Estimated by a model fitted to DFT

## SnO(001) [P4/nmm] deposited on Sc<sub>2</sub>Si<sub>2</sub>O<sub>7</sub>(110) [C2/m]
estimated r2SCAN+rVV10 results
ideal work of separation (W<sub>sep</sub>): 0.37 J/m2

## P213 PtAl(110) on Pna21 MgGeN2(100)
estimated r2SCAN+rVV10 results
remark: this method failed a lab check: work of separation
ideal work of separation (W<sub>sep</sub>): 2.28 J/m2

## YGa<sub>2</sub>(0001) [P6/mmm] deposited on BeTe(111)A [F-43m]
estimated r2SCAN+rVV10 results
remark: this method failed a lab check: work of separation
ideal work of separation (W<sub>sep</sub>): 2.33 J/m2

## TiAlN<sub>2</sub>(001) [P4/mmm] [rock salt (100)] deposited on Fe<sub>2</sub>B(101) [I4/mcm]
estimated r2SCAN+rVV10 results
ideal work of separation (W<sub>sep</sub>): 3.13 J/m2